These calculated values have been blurred a little, so none is exact

| crystal | space group | case | theory | remark | result |
|---|---|---|---|---|---|
| diamond (C) | - | N on the C sublattice in the first coordination shell of Ge on the C sublattice | approximate HSE06 | - | binding energy (positive if they attract) (between neutral defects) 1.32 eV |
| monoclinic HfO2 | - | N substituting for O paired with Sc on the Hf site | approximate HSE06 | - | binding energy of the pair in charge state -2 -0.45 eV |
| wurtzite GaN | - | nearest-neighbor pair of substitutional P on the N sublattice and a Li atom occupying a Ga site | approximate HSE06 | Li_Ga–P_N can rearrange into a lower defect | -1/-2 thermodynamic level below the CBM 1.29 eV |
| beta-Ga2O3 | C2/m | Al on the Ga site paired with the O vacancy | approximate HSE06 | - | fixed-charge binding energy (q = 0) -0.25 eV |
| β-Si3N4 | - | complex of one O atom in place of a host N atom and O on the N sublattice at nearest-neighbour separation | approximate HSE06 | the host may rearrange around O_N–O_N(-2) | (0/-2) level measured from the valence band maximum 4.09 eV |
| cubic GaAs | - | one Si atom in place of a host As atom in the first coordination shell of substitutional B on the Ga site | approximate HSE06 | B_Ga–Si_As(-1) can rearrange into a lower defect | binding energy when E_F lies at the conduction band's bottom 0.35 eV |
| α-quartz SiO2 | - | complex of an Al atom occupying a Si site and interstitial Li | approximate HSE06 | - | fixed-charge binding energy (q = +1) 0.14 eV |
| bulk 2H-WS2 | - | Nb_W-V_W complex | approximate HSE06 | - | binding energy with the Fermi level at the valence band's top 0.22 eV |
| TiSi2 | - | Re_Ti–V_Ti pair, C54 | approximate r2SCAN | In r2SCAN the search met a form with two or more host atoms on other elements' sites, 1.6 eV under the path's top | migration barrier (in all three dimensions) 5.11 eV |
| 4H-SiC | - | complex of Mg at a site normally held by Si and Mg at a site normally held by Si at nearest-neighbour separation | approximate HSE06 | Mg_Si–Mg_Si can rearrange into a lower defect | energy gain upon Mg_Si(-2) + Mg_Si(-1) → Mg_Si–Mg_Si(-3) -0.58 eV |
| zinc-blende InP | - | B on interstitial sites, q = +1 | approximate HSE06 | - | long-range migration barrier (in all three dimensions) 0.98 eV |
| zinc-blende ZnSe | F-43m | N on the Se sublattice with N on the Se sublattice as its nearest neighbour | approximate HSE06 | - | binding energy of the complex formed via N_Se(-1) + N_Se(-1) → N_Se–N_Se(-2) -0.77 eV |
| diamond cubic Si | - | P-on-Si substitution as a nearest neighbour of a single C interstitial | approximate HSE06 | - | binding energy with the Fermi level at mid-gap 0.5 eV |
| Al | Fm-3m | vacancy-assisted Si on Al sites (with V_Al), fcc | approximate r2SCAN | - | long-range migration barrier (in all three dimensions) 0.53 eV |
| wurtzite ZnO | - | nearest-neighbor pair of an extra, interstitial lithium atom and substitutional lithium on the zinc sublattice | approximate HSE06 | Li_Zn probably holds its hole too weakly here | reaction energy gain for Li_Zn(-1) + Li_i(+1) → Li_Zn–Li_i(0) 0.93 eV |
| c-In2O3 | - | complex of substitutional C on the O site and substitutional Ge on the In site at nearest-neighbour separation | approximate HSE06 | at or just beyond a band edge in HSE06 | ε(+3/0) − E_V 2.45 eV |
| alpha-Al2O3 | - | Hf substituting for Al immediately neighbouring C substituting for Al | approximate HSE06 | C_Al–Hf_Al(0) has rearranged away from the named sites | transition level for +2/0 relative to the VBM 4.46 eV |
| zinc-blende GaP | - | interstitial F atoms [-1] | approximate HSE06 | - | migration enthalpy (in all three dimensions) 0.72 eV |
| Hf0.5Zr0.5O2 in hafnia's polar orthorhombic form, with Hf and Zr in alternate (001) planes | - | Al on the Hf site next to a H interstitial | approximate HSE06 | - | charge-conserving binding energy for Al_Hf(0) + H_i(+1) → Al_Hf–H_i(+1) 0.32 eV |
| 2H-AlN | - | oxygen in place of one nitrogen atom next to titanium replacing an aluminum atom | approximate HSE06 | at or just beyond a band edge in HSE06 | transition level above valence band (-1/-2) 5.88 eV |
| germanium | - | complex of Bi at a Ge site and a vacancy on the Ge site | approximate HSE06 | - | -1/-2 level relative to the VBM -0.16 eV |
| anatase TiO2 | - | Mg at a Ti site beside an Al_Ti substitution | approximate HSE06 | the host may rearrange around Al_Ti–Mg_Ti(0); the host may rearrange around Mg_Ti(+1) | pair binding energy (Al_Ti(-1) + Mg_Ti(+1) → Al_Ti–Mg_Ti(0)) 1.56 eV |
| ZnTe | F-43m | migration of interstitial Fe, zinc-blende, charge +1, unpaired electrons: 3 | approximate r2SCAN | The search reached its limit of time before it had tried every likely hop, so a lower path is likelier than usual | diffusion barrier (in all three dimensions) 0.05 eV |
| zinc-blende GaSb | - | interstitial H and the Sb vacancy on neighbouring sites | approximate HSE06 | v_Sb–H_i can rearrange into a lower defect | transition level for +2/0 relative to the VBM 0.54 eV |